# Estimates from a network trained on simulations for known or invented materials (not simulated directly)

With ML-r²SCAN+rVV10, we obtain for monoclinic SbH13C19N6 (C2/c) an effective mass of electrons of 4.2 m₀.

Calculations on K2PdAs2S5 (Cmcm) with ML-r²SCAN yield an effective mass of electrons of 0.89 m₀.

Calculations on monoclinic Al6OF11 (Cm) with ML-r²SCAN+U yield an effective mass of electrons of 1.38 m₀.

With ML-r²SCAN+rVV10, we obtain for tetragonal Cs4AuCl3 (P4/mmm) an effective mass of electrons of 0.58 m₀.

Calculations on triclinic C19H16Cl2O2S (P-1) with ML-r²SCAN+rVV10 yield an effective mass of electrons of 7.9 m₀.

With ML-r²SCAN+U, we obtain for Zn2ScV3O11 (P-1) an effective mass of electrons of 6.3 m₀.

With ML-r²SCAN+rVV10, we obtain for triclinic Ge2H12IrC2N4O (P-1) an effective mass of electrons of 2.47 m₀.

Calculations on orthorhombic SBr3Cl (Pmn21) with ML-r²SCAN+rVV10 yield an effective mass of electrons of 1.61 m₀.

With ML-r²SCAN+rVV10, we obtain for orthorhombic CaGa2S4 (Cccm) an effective mass of electrons of 0.52 m₀.

With ML-r²SCAN+rVV10, we obtain for NaVO3 (R3c) an effective mass of electrons of 2.76 m₀.

Calculations on hexagonal Na3Ba3GaAs4 (P63mc) with ML-r²SCAN+rVV10 yield an effective mass of electrons of 0.30 m₀.

With ML-r²SCAN+rVV10, we obtain for monoclinic C11H8Br2 (P21) an effective mass of electrons of 4.3 m₀.